Approximate values from a learned model for possibly hypothetical materials (not calculations).

Task: estimate the ML-r2SCAN result for an amorphous SiO2/HfO2 gate stack with 75% Ga–25% Pa oxide dipole layer (remark: a learned potential made the glass; this method failed a lab check; the HfO2 is largely crystalline).
Answer: Vth shift 0.076 V